Surrogate-model predictions

| Compound | Theory | Remark | Separation work [J m⁻²] |
|---|---|---|---|
| Pm-3m RuAl(100) on P4/nmm BaHfN2(001) | ML-estimated r²SCAN+rVV10 | this method failed a lab check: work of separation | 2.01 |
| L12-ordered CuAu3(111) deposited on cubic Ir(111) | ML-estimated r²SCAN+rVV10 | - | 3.31 |
| cubic NaBr(100) deposited on rhombohedral KErS2(0001) | ML-estimated r²SCAN+rVV10 | - | 0.21 |
| trigonal Ti2O(01-11) deposited on hexagonal AuSn(10-10) | ML-estimated r²SCAN+rVV10 | - | 2.24 |
| cubic PbSe(111) deposited on trigonal HfSe2(0001) | ML-estimated r²SCAN+rVV10 | - | 0.26 |
| Fm-3m ZrO2(111) on Fm-3m Be2C(111) | ML-estimated r²SCAN+rVV10 | - | 0.75 |
| 3C-Ag(110) deposited on PbFCl-type LaSF(001) | ML-estimated r²SCAN+rVV10 | this method failed a lab check: work of separation | 0.95 |
| Fd-3m YPt2(100) on I-42m Ag2ZnSnS4(001) | ML-estimated r²SCAN+rVV10 | this method failed a lab check: work of separation | 2.19 |
| cubic Si(111) deposited on hexagonal CuScO2(10-10) | ML-estimated r²SCAN+rVV10 | - | 1.64 |
| body-centered cubic Mo(100) deposited on D019 Ti3Al(0001) | ML-estimated r²SCAN+rVV10 | - | 4.58 |
| P6422 TaSi2(0001) on I4122 CdAs2(100) | ML-estimated r²SCAN+rVV10 | this method failed a lab check: work of separation | 1.56 |
| cubic Ir(110) deposited on orthorhombic Bi2S3(100) | ML-estimated r²SCAN+rVV10 | this method failed a lab check: work of separation | 2.42 |
| hexagonal NdGa2(10-12) deposited on cubic NaCl(100) | ML-estimated r²SCAN+rVV10 | this method failed a lab check: work of separation | 0.53 |
| hexagonal MoSe2(0001) deposited on cubic PbS(111) | ML-estimated r²SCAN+rVV10 | - | 0.28 |
| cubic Ar(111) deposited on rhombohedral Al2O3(0001) | ML-estimated r²SCAN+rVV10 | - | 0.2 |
| B2 TmTl(111) deposited on hexagonal Nb5N6(0001) | ML-estimated r²SCAN+rVV10 | - | 3.03 |